Predictions of a model fitted to DFT (not first-principles results).

When Te0.58Ge0.39Ga0.03 glass is calculated with ML-r2SCAN+rVV10 (remark: a learned potential made the glass), the density ρ is 5.43 g cm⁻³.
When Zr0.44La0.29Ge0.27Ox glass is calculated with ML-r2SCAN+rVV10 (remark: a learned potential made the glass), the density ρ is 5.44 g cm⁻³.
We ran ML-r2SCAN+rVV10 on amorphous Si87Al13 oxynitride with 79% N (remark: a learned potential made the glass) and found that its density ρ is 2.97 g cm⁻³.
We ran ML-r2SCAN+rVV10 on Ge0.75Al0.25Ox glass (remark: a learned potential made the glass) and found that its density ρ is 3.63 g cm⁻³.